Formula & Space group & System & Theory & Remark & Donor level (+1/0) above E$_{v}$ [eV] \\
\hline
monoclinic BiPIr$_{2}$S$_{6}$ & P2$_{1}$/m, No. 11 & Ge substitutional on P & ML-HSE06 & further charges may be stable & 0.03 \\
Lu2O3 & P42/mcm & Zr on Lu's site & ML-HSE06 & further charges may be stable & 4.53 \\